a-Al0.56B0.24Ti0.2O1.6 was studied in ML-r2SCAN+rVV10 (remark: a learned potential made the glass), where its energy of formation from the elements equals -3.07 eV per atom. amorphous Si65Al29Y6 oxynitride with 50% N was studied in ML-r2SCAN+rVV10 (remark: a learned potential made the glass), where its energy of formation from the elements equals -2.08 eV per atom. Within ML-r2SCAN+rVV10, a-Al0.49Ge0.32Si0.19O1.755 (remark: a learned potential made the glass) is found to have an energy of formation from the elements of -2.61 eV per atom. Within ML-r2SCAN+rVV10, amorphous Co63Zn37 oxide (remark: a learned potential made the glass) is found to have an energy of formation from the elements of -1.57 eV per atom. Within ML-r2SCAN+rVV10, a-Mg9S5Te86 (remark: a learned potential made the glass) is found to have an energy of formation from the elements of -0.01 eV per atom. Within ML-r2SCAN+rVV10, a-Ga27Ge14Sb10Te49 (remark: a learned potential made the glass) is found to have an energy of formation from the elements of -0.14 eV per atom. Within ML-r2SCAN+rVV10, a-Ti0.71Ba0.22Hf0.07O1.78 (remark: a learned potential made the glass) is found to have an energy of formation from the elements of -3.42 eV per atom. a-C5H11Pt8Si76 (ρ = 2.205 g/cm³) was studied in ML-r2SCAN+rVV10 (remark: a learned potential made the glass), where its energy of formation from the elements equals 0.10 eV per atom. Within ML-r2SCAN+rVV10, a-Al0.67Si0.17Ca0.09Ba0.07O1.505 (remark: a learned potential made the glass) is found to have an energy of formation from the elements of -3.22 eV per atom. Within ML-r2SCAN+rVV10, a-Ge22Se60Te18 (remark: a learned potential made the glass) is found to have an energy of formation from the elements of -0.10 eV per atom. Within ML-r2SCAN+rVV10, a-Zn0.41La0.34Te0.18Zr0.07O1.42 (remark: a learned potential made the glass) is found to have an energy of formation from the elements of -2.47 eV per atom. Within ML-r2SCAN, B31Co44Fe19Zr6 metallic glass (remark: a learned potential made the glass) is found to have an energy of formation from the elements of -0.09 eV per atom.